Estimates for ideal, clean interfaces

tetragonal NbRu(101)/tetragonal ZrO₂(100) interface; ML-estimated r2SCAN+rVV10 (remark: this method failed a lab check: work of separation); W_sep: 2.3 J m-2
Ca(111) on top of B-terminated aluminium diboride-type AlB₂(0001); ML-estimated r2SCAN+rVV10 (remark: this method has passed no lab check, and failed one on pairs that react); W_sep: 3.1 J m-2
Fm-3m Pt(111) on I4/mmm Ba2HfS4(101); ML-estimated r2SCAN+rVV10 (remark: this method failed a lab check: work of separation); W_sep: 1.8 J m-2
Pb(001) on top of cubic perovskite-type KTaO₃(110); ML-estimated r2SCAN+rVV10 (remark: this method failed a lab check: a work of adhesion's change between two substrates); W_sep: 0.4 J m-2
tetragonal Zr₅Te₄(100)/orthorhombic CdP₂(100) interface; ML-estimated r2SCAN+rVV10 (remark: this method failed a lab check: work of separation); W_sep: 0.4 J m-2
rhombohedral MgTiO₃(0001)/cubic ZnCr₂O₄(100) interface; ML-estimated r2SCAN+rVV10; W_sep: 2.2 J m-2
cubic Fe(110)/cubic SrTe(100) interface; ML-estimated r2SCAN+rVV10 (remark: this method failed a lab check: work of separation); W_sep: 1.1 J m-2
hexagonal ZrTe(112̄0)/hexagonal Sr(101̄1) interface; ML-estimated r2SCAN+rVV10; W_sep: 1.1 J m-2
orthorhombic Y₄C₅(010)/cubic Cr₃Si(111) interface; ML-estimated r2SCAN+rVV10; W_sep: 4.6 J m-2
orthorhombic Ni₂Si(101)/hexagonal Na₃P(0001) interface; ML-estimated r2SCAN+rVV10 (remark: this method failed a lab check: work of separation); W_sep: 1.4 J m-2
Ba(110) on top of C40-type NbSi₂(0001); ML-estimated r2SCAN+rVV10 (remark: this method has passed no lab check, and failed one on pairs that react); W_sep: 1.9 J m-2
Fd-3m TiW(100) [bcc (100)] on F-43m ZnS(110); ML-estimated r2SCAN+rVV10 (remark: this method failed a lab check: work of separation); W_sep: 2.1 J m-2